Machine-learning estimates, not calculations

At the estimated HSE level, a silicon-on-hafnium substitution paired with interstitial lithium in monoclinic hafnia shows an E$_{bind}$ for neutral pair from neutral constituents (isolated defects minus complex) of 1.8 eV.
At the estimated HSE level, a bromine-on-nitrogen substitution paired with interstitial lithium in wurtzite gallium(III) nitride (P6$_3$mc, #186) shows an E$_{bind}$ for neutral pair from neutral constituents (isolated defects minus complex) of 0.23 eV.
According to ML-estimated HSE, a silicon-on-gallium substitution paired with interstitial iron in cubic gallium(III) arsenide has an E$_{bind}$ for $\mathrm{Si_{Ga}}$ (q = +1) + $\mathrm{Fe_{i}}$ (q = +1) ⇌ ($\mathrm{Si_{Ga}}$-$\mathrm{Fe_{i}}$) (q = +2) (isolated defects minus complex) of -0.33 eV.
At the surrogate HSE level, a missing germanium atom paired with a missing germanium atom in rutile germania (P4$_2$/mnm, #136) (remark: shallow levels aren't counted) shows an E$_{CBM}$ - E(0/-1) of 2.06 eV.
According to estimated HSE, Mg on B's site next to Mn on B's site in BN (F-43m) (remark: shallow levels aren't counted) has an E(0/-1) - E$_{VBM}$ of 2.59 eV.
According to surrogate r²SCAN, migration of the $\mathrm{S_{O}}$–$\mathrm{v_{O}}$ pair in tetragonal zirconium dioxide (q = +2) has a migration barrier of 1.64 eV.
According to estimated HSE, Be migration by the interstitial mechanism in LiTaO3 (R3c) (rhombohedral, charge +2) has a migration barrier of 1.06 eV.
According to ML-estimated HSE, a molybdenum-on-indium substitution paired with a tungsten-on-indium substitution in bixbyite indium(III) oxide (remark: shallow levels aren't counted) has an E(+6/+5) - E$_{VBM}$ of 0.87 eV.
At the ML-HSE level, an indium-on-gallium substitution paired with a molybdenum-on-gallium substitution in beta-gallium(III) oxide (remark: shallow levels aren't counted) shows an E(+3/+2) - E$_{VBM}$ of 1.31 eV.
According to estimated HSE, a hafnium-on-beryllium substitution paired with interstitial fluorine in wurtzite beryllia (remark: shallow levels aren't counted) has an E(-2/-3) - E$_{VBM}$ of 9.01 eV.
According to ML-estimated HSE, a gallium-on-tungsten substitution paired with a tantalum-on-tungsten substitution in tungstenite (tungsten disulphide) (P6$_3$/mmc, #194) has an E$_{bind}$ for p-type limit, E$_F$ = E$_v$ (isolated defects minus complex) of 0.13 eV.
At the ML-predicted HSE level, oxygen on the aluminum site paired with a tin-on-aluminum substitution in alpha-aluminum oxide (R$\bar{3}$c, #167) (remark: shallow levels aren't counted) shows an E(+2/+1) - E$_{VBM}$ of 2.69 eV.